At the ML-r2SCAN on a learned potential's paths level, vacancy-mediated Eu self-diffusion in Eu2InIr4Si4 (space group Cmcm) (path: the easiest) shows an activation energy for migration of 2.32 eV. According to ML-r2SCAN+rVV10 on a learned potential's paths, Sn migration by the interstitial mechanism in SnS (space group Pnma) (charge: 2, path: the easiest) has an activation energy for migration of 0.25 eV. According to ML-HSE06 on a learned potential's paths, Li migration by the interstitial mechanism in Li8Np3Ta3Sb2O24 (space group C2) (charge: 1, path: the easiest) has an activation energy for migration of 0.62 eV. According to ML-r2SCAN on a learned potential's paths, vacancy-mediated O self-diffusion in GaO3Tl (space group Pna2_1) (ion charge: -2, path: the easiest) has an activation energy for migration of 0.60 eV. At the ML-HSE06 on a learned potential's paths level, interstitial Si (Si(i)) diffusion in Al2CrSi2W (space group C2/m) (path: the easiest) shows an activation energy for migration of 0.76 eV. At the ML-HSE06 on a learned potential's paths level, interstitial Ga (Ga(i)) diffusion in Al2As3Ga (space group Cc) (ion charge: 3, path: the easiest) shows an activation energy for migration of 0.96 eV. According to ML-r2SCAN on a learned potential's paths, Co migration by the vacancy mechanism in Co2B (space group I4/mcm) (path: the easiest) has an activation energy for migration of 1.53 eV. According to ML-r2SCAN+rVV10 on a learned potential's paths, vacancy-mediated Te self-diffusion in Rh3Te4 (space group C2/m) (path: the easiest) has an activation energy for migration of 1.60 eV. At the ML-r2SCAN+rVV10 on a learned potential's paths level, In migration by the interstitial mechanism in InN (space group F-43m) (charge: 3, path: the easiest) shows an activation energy for migration of 1.04 eV. At the ML-r2SCAN on a learned potential's paths level, vacancy-mediated Ca self-diffusion in C12Ca (space group P6/mmm) (path: the easiest) shows an activation energy for migration of 1.42 eV. At the ML-r2SCAN+rVV10 on a learned potential's paths level, interstitial F (F(i)) diffusion in C36H16F10O2 (space group P-1) (ion charge: -1, path: the easiest) shows an activation energy for migration of 0.70 eV. At the ML-r2SCAN on a learned potential's paths level, Mg migration by the vacancy mechanism in MgZrO3 (space group Pnma) (charge: 2, path: the easiest) shows an activation energy for migration of 2.40 eV.